Rough figures, taken from calculations and perturbed at random.

Estimated conduction band offset Ec(SnSe2) − Ec(ZrSe2) for SnSe2 on ZrSe2 (approximate r2SCAN+rVV10 with HSE06 band edges): 0.1 eV.
System: PtSeS on ZrNI; functional: approximate r2SCAN+rVV10 with HSE06 band edges; conduction band offset Ec(PtSeS) − Ec(ZrNI): 0.1 eV.
When a vertical GaS/SiH heterostructure of monolayers is treated with approximate r2SCAN+rVV10 with HSE06 band edges, the conduction band offset Ec(GaS) − Ec(SiH) is -0.80 eV.
If approximate r2SCAN+rVV10 with HSE06 band edges is used for a vertical ZrS2/Mo0.5W0.5Se2 heterostructure of monolayers, the resulting conduction band offset Ec(ZrS2) − Ec(Mo0.5W0.5Se2) is -1.14 eV.
Going by approximate r2SCAN+rVV10 with HSE06 band edges, the conduction band offset Ec(HfSSe) − Ec(SnS) for HfSSe on SnS should be about -1.6 eV.
The approximate r2SCAN+rVV10 with HSE06 band edges number for the conduction band offset Ec(CF) − Ec(Bi2Se3) of a vertical CF/Bi2Se3 heterostructure of monolayers is about 1.1 eV.
For a system consisting of a vertical ZrSe3/GaS heterostructure of monolayers, the approximate r2SCAN+rVV10 with HSE06 band edges conduction band offset Ec(ZrSe3) − Ec(GaS) is -1.4 eV.
The table lists the approximate r2SCAN+rVV10 with HSE06 band edges conduction band offset Ec(SiH) − Ec(MoS2) for a vertical SiH/MoS2 heterostructure of monolayers as 1.6 eV.
What does approximate r2SCAN+rVV10 with HSE06 band edges give for the conduction band offset Ec(GaS) − Ec(WSe2) of a vertical GaS/WSe2 heterostructure of monolayers? about 0.06 eV.
The conduction band offset Ec(GeBi2Te4) − Ec(Bi2Te2Se) for GeBi2Te4 on Bi2Te2Se, according to approximate r2SCAN+rVV10 with HSE06 band edges, is 0.2 eV.
